compound  space group  system  theory  remark  result
La$_6$NS$_2$  Fm-3m  -  ML-r2SCAN+rVV10  -  ΔH$_f$ -1.3 eV per atom
amorphous Lu$_2$O$_3$-doped ZrO$_2$ (2.6 mol% Lu$_2$O$_3$)  -  -  ML-r2SCAN with HSE06's shift  a learned potential made the glass; this method failed a lab check  estimated Tauc gap energy E$_T$ 5.1 eV
RuMgO3  Pcca  (010) surface  ML-r2SCAN+rVV10  -  VBM depth below vacuum 4.7 eV
LaPd$_3$/gallium nitride (0001) interface  -  -  ML-r2SCAN with HSE06 band edges  this method failed a lab check  n-type barrier height 1.0 eV
La  P6$_3$/mmc  dilute limit of P doping  ML-r²SCAN  -  ΔH$_{sol}$ (elemental solute reference) -2.3 eV
La0.5Y0.5ScO3/NaNbO3 on PrScO3(001)  -  -  an ML model of a dielectric-dependent hybrid + spin-orbit coupling  this method failed a lab check  VBO (La$_{0.5}$Y$_{0.5}$ScO$_3$ relative to NaNbO$_3$) -0.2 eV
Tl(N$_3$)F  P-6m2  -  ML-PBE0  -  static k value 13
amorphous Zr48Co28Ni24  -  -  ML-r²SCAN  a learned potential made the glass  E$_{form}$ -0.2 eV per atom
AuPb$_2$/Ga$_2$AsP(001) interface  -  -  ML-r²SCAN  -  specific interface energy γ$_i$ 0.8 J/m^2
(001)-oriented Pd$_4$Pt$_3$Zn$_2$ surface  C2/m  -  ML-r²SCAN  -  work function φ 4.9 eV
La$_2$GaO$_2$Cl  Cmcm  -  ML-r2SCAN+rVV10  -  bare plasma frequency ω$_{pl}$ 1.6 eV
a-Te$_{62}$Ge$_{29}$Sb$_9$  -  -  ML-r2SCAN+D3  a learned potential made the glass  E$_{form}$ 0.0 eV per atom